NaSb3Te2 in P-3m1, sodium diffusing interstitially, ion charge: 2, path: the easiest / ML-r2SCAN on a learned potential's paths / activation energy for migration: 0.34 eV
Ba2SiO4 in Pnma, migration of the barium vacancy, ion charge: 2, path: the easiest / ML-r2SCAN on a learned potential's paths / activation energy for migration: 1.68 eV
Ag2MgCaNa2S4 in P-3m1, migration of the calcium vacancy, ion charge: 3, path: the easiest / ML-HSE06 on a learned potential's paths / activation energy for migration: 1.40 eV
Rh2NiO4 in Fd-3m, migration of the oxygen vacancy, path: the easiest / ML-r2SCAN on a learned potential's paths / activation energy for migration: 1.51 eV
Cd2CuO3 in C2/c, migration of the oxygen vacancy, ion charge: -2, path: the easiest / ML-HSE06 on a learned potential's paths / activation energy for migration: 0.90 eV
In2Ge3As7P in R-3c, migration of the indium vacancy, ion charge: 3, path: the easiest / ML-r2SCAN on a learned potential's paths / activation energy for migration: 1.51 eV
CeCsSiS4 in Pnma, cesium diffusing interstitially, ion charge: 1, path: the easiest / ML-HSE06 on a learned potential's paths / activation energy for migration: 0.41 eV
HgSe in F-43m, migration of the selenium vacancy, path: the easiest / ML-r2SCAN+rVV10 on a learned potential's paths / activation energy for migration: 0.72 eV
Pt15La2Ca2 in R-3m, migration of the platinum vacancy, path: the easiest / ML-r2SCAN on a learned potential's paths / activation energy for migration: 1.75 eV
MgIn2Te4 in P-42m, In migration by the vacancy mechanism, charge: 1, path: the easiest / ML-r2SCAN on a learned potential's paths / activation energy for migration: 1.05 eV
Ca8PtSn2 in C2/m, Ca migration by the vacancy mechanism, path: the easiest / ML-r2SCAN on a learned potential's paths / activation energy for migration: 0.39 eV
Cu4EuO10B3 in Cm, migration of the copper vacancy, ion charge: 2, path: the easiest / ML-HSE06 on a learned potential's paths / activation energy for migration: 0.97 eV
CuCa2O3 in Immm, migration of the calcium vacancy, ion charge: 2, path: the easiest / ML-r2SCAN on a learned potential's paths / activation energy for migration: 1.18 eV
Bi2Ga2Zr5 in Cmce, migration of the gallium vacancy, path: the easiest / ML-r2SCAN on a learned potential's paths / activation energy for migration: 1.93 eV
Be2BaGe2O7 in Pmn2_1, beryllium diffusing interstitially, ion charge: 1, path: the easiest / ML-r2SCAN on a learned potential's paths / activation energy for migration: 0.85 eV
CaF2 in P4_2/mnm, calcium diffusing interstitially, ion charge: 2, path: the easiest / ML-HSE06 on a learned potential's paths / activation energy for migration: 0.87 eV